| Compound | Symmetry | Method | Onset of direct absorption at 1 per μm [eV] |
|---|---|---|---|
| Ho2BeS4 | No. 227 | ML-r2SCAN+rVV10 shifted to the HSE06 gap | 2.95 |
| GaCoO3 | No. 194 | ML-r2SCAN shifted to the HSE06 gap | 4.24 |
| Rb3VAgH2Cl11 | No. 14 | ML-r2SCAN+rVV10 shifted to the HSE06 gap | 1.48 |
| CsGaSbH | No. 156 | ML-r2SCAN+rVV10 shifted to the HSE06 gap | 1.23 |
| ordered K1.5Na0.5ReO4 | No. 12 | ML-r2SCAN shifted to the HSE06 gap | 1.94 |
| KPt2S3 | No. 164 | ML-r2SCAN shifted to the HSE06 gap | 2.10 |
| C10H8ClMnN3O2 | No. 2 | ML-r2SCAN+rVV10 shifted to the HSE06 gap | 3.58 |
| C15H15ClN4Te4 | No. 2 | ML-r2SCAN+rVV10 shifted to the HSE06 gap | 1.89 |
| CaGeB2S6 | P1 | ML-r2SCAN shifted to the HSE06 gap | 3.60 |
| NaLaNiWO6 | No. 11 | ML-r2SCAN+U shifted to the HSE06 gap | 4.57 |
| Cd2MnBr6 | No. 74 | ML-r2SCAN+U+rVV10 shifted to the HSE06 gap | 4.25 |
| Li7VAs4 | C2/c | ML-r2SCAN+rVV10 shifted to the HSE06 gap | 1.37 |
| CaRuInO5 | C2/c | ML-r2SCAN shifted to the HSE06 gap | 2.39 |
| InNi3Ge3Sb3Se15 | No. 12 | ML-r2SCAN+rVV10 shifted to the HSE06 gap | 1.42 |
| RbBe2(BO3)F2 | R32 | ML-r2SCAN shifted to the HSE06 gap | 8.68 |
| Zn4Mn5W3O18 | C2/c | ML-r2SCAN+U shifted to the HSE06 gap | 3.10 |
| ordered Rb1.5K0.5NpO3 | No. 12 | ML-r2SCAN+rVV10 shifted to the HSE06 gap | 2.78 |
| PaOI3 | No. 136 | ML-r2SCAN+rVV10 shifted to the HSE06 gap | 2.33 |
| C17H14ClAsO | No. 4 | ML-r2SCAN+rVV10 shifted to the HSE06 gap | 3.98 |
| Sr2TlF6 | No. 136 | ML-r2SCAN+U shifted to the HSE06 gap | 3.17 |
| SbTa3O9 | C2/m | ML-r2SCAN+U shifted to the HSE06 gap | 4.09 |
| MgCd7O8 | F-43m | ML-r2SCAN+rVV10 shifted to the HSE06 gap | 1.43 |
| Fr2RbTlF6 | Fm-3m | ML-r2SCAN shifted to the HSE06 gap | 6.29 |
| CdPuCl6 | R-3 | ML-r2SCAN+rVV10 shifted to the HSE06 gap | 2.70 |
| Rb4TiCoBr5O4 | No. 4 | ML-r2SCAN+U+rVV10 shifted to the HSE06 gap | 2.16 |
| Na2Sr3Ac2PbI16 | No. 10 | ML-r2SCAN shifted to the HSE06 gap with spin–orbit coupling | 3.53 |
| Sr2ZnGe2OS6 | P-421m | ML-r2SCAN shifted to the HSE06 gap | 3.70 |
| Zn2CuTeO6 | No. 15 | ML-r2SCAN shifted to the HSE06 gap | 3.45 |
| ZnRhO(PO4) | No. 9 | ML-r2SCAN+U shifted to the HSE06 gap | 3.08 |
| Li2AlPuO6 | No. 148 | ML-r2SCAN shifted to the HSE06 gap | 2.98 |
| H16Se7SBr5N8Cl35 | No. 1 | ML-r2SCAN+rVV10 shifted to the HSE06 gap | 3.25 |
| Cs2Ra2Ti10O23 | Imm2 | ML-r2SCAN shifted to the HSE06 gap | 4.59 |